Surrogate-model predictions

B2 PrCd(110)/cubic NaF(100) interface / ML-estimated r2SCAN+rVV10 (remark: this method failed a lab check: work of separation) / work of separation 0.43 J/m²